However they are worded, all statements below give machine-learned estimates of the named method's results, not calculations or measurements. Some random noise has been added.

Entry for an interstitial Mo atom at the buried interface of TiCu2Al-covered SiGe(110) (remark: an idealized interface): estimated r²SCAN interfacial segregation energy = -2.4 eV.
Modelling a vacancy of Zr next to interstitial O in monoclinic ZrO2 (P21/c) with estimated HSE, one finds that the E_bind (neutral pair from neutral constituents, positive if bound) is 2.8 eV.
The estimated r2SCAN+rVV10 prediction for the relaxed work of separation (impurity left on the energetically preferred surface) of an interface holding 7.0 B atoms per square nanometre between Pd(001) and rock salt-type CaO(001) (remark: this method failed a lab check: a work of adhesion's change between two substrates) is about 2.0 J/m^2.
Based on estimated HSE, the association energy for neutral defects (positive means attraction) for Si on Ce's site next to interstitial Pt in ceria (CeO2) (Fm-3m) is estimated at 3.7 eV.
At the estimated r2SCAN+rVV10 level, the relaxed separation work (lower of the values for leaving the impurity on the film or on the substrate) for In(101)/rhombohedral MoB2-type MoB2(10-14) with a sheet density of 4.3e14 B atoms per cm² between film and substrate (remark: this method has passed no lab check, and failed one on pairs that react) is about 1.6 J/m^2.
The predicted binding energy (positive if they attract) (between neutral defects) for a pair made of Cd on a lattice site and P on a lattice site (Cd_Ge–P_Ge) in diamond-cubic Ge (Fd-3m, cubic), using estimated HSE, is about 1.93 eV.
We report the estimated HSE E$_{b}$ (positive means attraction) for neutral pair from neutral constituents for the $\mathrm{Nb_{Ga}}$-$\mathrm{Sc_{In}}$ associate in CuAu-I ordered In$_{0.5}$Ga$_{0.5}$As (alloy in an ordered configuration) as 0.5 eV.
The table lists the estimated HSE binding energy (positive if they attract) (between neutral defects) for Ni on Si's site next to Ti on Si's site in diamond cubic Si (Fd-3m) as about 1.24 eV.
The estimated r²SCAN prediction for the dopant segregation energy (positive if the dopant prefers the semiconductor interior to every interface site) of one Pt atom in an interstitial position at the junction of Nb3Ga2 and Si(110) (remark: an idealized interface) is -2.70 eV.
The estimated r²SCAN value of the relaxed interfacial work of separation for Ru(0001) in contact with zircon-type YVO4(100) across an interface containing F at 0.57 monolayer coverage (remark: not checked against measurements) is 1.11 J/m^2.
Based on estimated HSE, the binding energy E_b (energy cost of separating the pair) for neutral defects for a chlorine–hafnium defect pair (Cl_Si–Hf_Si) in diamond cubic Si is estimated at about 2.2 eV.
In estimated r²SCAN, the interfacial dopant segregation energy associated with a single H interstitial at the interface that Si(001) forms with amorphous Ho2Si2O7 (remark: an idealized interface; a learned potential made the glass) is -2.1 eV.
For a system consisting of Ru at an interstitial site next to Co at an interstitial site in wurtzite BeO, the estimated HSE binding energy (positive if they attract) (between neutral defects) is -0.08 eV.
The trapping energy (energy released when the neutral cluster binds one more neutral interstitial) obtained with estimated HSE for one Zr atom in an interstitial position held at the vacancy-dopant cluster Sn2V in α-germanium is 2.25 eV.
Evaluating the binding energy (neutral defects, positive if bound) for the P–Zr complex (P(Si)–Zr(Ge)) in zinc-blende Si0.5Ge0.5 (an ordered alloy) with estimated HSE gives 1.4 eV.
For the binding energy (positive if they attract) (between neutral defects) for Zr_i–Al_i in 2H-WS2, the estimated HSE value is 0.2 eV.
